# Machine-learning estimates

[ML-r2SCAN+rVV10] monoclinic Ge₂TeSe (P2₁/c), temperature: 300: mean κ_lat at room temperature with no phonon–isotope scattering (r2SCAN phonon BTE) = 1.9 W/mK
[ML-r2SCAN] Na7La24AgO32 (P4/nmm) (remark: without LO-TO splitting): top zone-centre optical mode = 505 cm-1
[ML-r2SCAN] orthorhombic NdGa₆CuRh₇ (Pmma): free-carrier plasma frequency = 3.5 eV
[ML-r2SCAN] hexagonal ZrInGe (P6̄m2), (0001) surface: energy of hydrogen adsorption with the regularized-restored SCAN (r²SCAN) functional = 0.1 eV
[ML-r2SCAN] Pd₃Pb–AlGaN₂(0001̄) interface: interfacial energy per unit area (γ_int) = 1.8 J/m2
[ML-r2SCAN] TiCu4Zn5 (P42/m): heat of formation = -0.1 eV per atom
[ML-r2SCAN+rVV10] cubic calcium telluride (CaTe) (Fm3̄m), (100) surface, from the bulk band edges: IP = 4.8 eV
[ML-r2SCAN] orthorhombic MgBe₂Al₄FeRu₃ (Cmmm): bulk modulus K = 159 GPa
[ML-r2SCAN and r2SCAN+rVV10] rhombohedral Tl₃La₃ZrS₈ (R3̄m): optical permittivity ε_opt = 6.4
[ML-r2SCAN+rVV10 with HSE06 band edges] RuO₂(100)/CdSnP₂(110) interface (remark: this method failed a lab check): electron injection barrier = 0.5 eV
[ML-r2SCAN] monoclinic AgAl(SeO₄)₂ (C2/m): effective hole mass = 5 m_0
[ML-HSE06] orthorhombic ZnFeF₅·2H₂O (Imma): optical permittivity ε_opt = 2.3
[ML-r2SCAN] hexagonal SrSb₆ (P6₃/mmc): elastic shear modulus = 14 GPa
[ML-r2SCAN with HSE06 band edges] Ag2CdGeSe3Te (Cm), Se on Te's site, in the growth that favours it most (remark: further charges may be stable): formation energy (E_F = E_g/2) = 0.0 eV
[ML-r2SCAN] a-SiO₂/a-HfO₂ interface with Cs–Ga oxide interlayer (cation ratio 75:25) (remark: a learned potential made the glass; this method failed a lab check; the HfO2 is largely crystalline): shift in threshold voltage = -1.75 V
[ML-r2SCAN] Ba2Hf2Zn2In5Sn2Rh2 (F-43m): predicted band gap = 0.0 eV